Compound; Symmetry; Case; Functional; Remark; Donor level (+/0) above Ev [eV]
BeZn2N2; P-1; interstitial Zn; ML-HSE06 hybrid DFT; further charges may be stable; 1.80
Nb₃Sb₂Te₅; I4̄3m; vanadium on the Te site; ML-DD-RSH-CAM; further charges may be stable; 0.24
calcium magnesium metasilicate; C2/c; vanadium on the Mg site; ML-r2SCAN with HSE06 band edges; further charges may be stable; 3.94
γ-tantalum oxynitride; -; W_Ta center; ML-HSE06 hybrid DFT; further charges may be stable; 2.81